Within ML-r2SCAN, O4ScTe (space group C2) is found to have a largest shear thickness coupling k2 of 6.0 %.
Within ML-r²SCAN+rVV10 with HSE06 band edges, a F-for-Se substitution (F_Se) in CdHgSSe (space group C2) (in the growth that favours it most) (remark: further charges may be stable) is found to have a formation energy with Fermi level at valence band top (charge 0) of 1.17 eV.
Within ML-r2SCAN, Ag35Ga5Pt32 (space group Cc) is found to have a universal anisotropy index of 0.54.
Within ML-r²SCAN+U, Mg2Ni3O8 (space group C2/m) (at 300 K) is found to have a lattice thermal diffusivity of 9.2 mm²/s.